Approximate values from a learned model for possibly hypothetical materials.

[ML-r2SCAN+rVV10] F4P2S3 (Cmcm, No. 63), (100) face: E_surf = 0.1 J/m^2
[ML-r2SCAN] SrMgAg4 (Cmmm), (100) surface: E_surf = 0.8 J/m^2
[ML-r2SCAN] intermetallic CrNbPt6 (P4/mmm, No. 123), (113) face: E_surf = 2.1 J/m^2
[ML-r2SCAN] magnesium ruthenium boride MgRu2B2 (P4/mbm, No. 127), (100) face: E_surf = 2.3 J/m^2
[ML-r2SCAN+rVV10] La4Mo3Rh2Te7 (P21/m, No. 11), (10-1) face: E_surf = 0.6 J/m^2
[ML-vdW-DF3-opt2] InC2 (C2/m), (20-1) surface: E_surf = 0.3 J/m^2
[ML-r2SCAN] As3Au3Co2Dy3Mn3 (Cmmm, No. 65), (201) face: E_surf = 1.1 J/m^2
[ML-r2SCAN] intermetallic SrNi2Al3 (P6/mmm, No. 191), (10-10) face: E_surf = 1.2 J/m^2
[ML-r2SCAN] intermetallic LaPt2Al3 (P6/mmm, No. 191), (11-21) face: E_surf = 1.4 J/m^2
[ML-r2SCAN] Mn3Ir (Pmmm), (112) surface: E_surf = 1.9 J/m^2
[ML-r2SCAN+rVV10] In4Zr3Se (I-42m), (211) surface: E_surf = 1.2 J/m^2
[ML-r2SCAN] BLiNNi (P63/mmc, No. 194), (10-10) face: E_surf = 1.1 J/m^2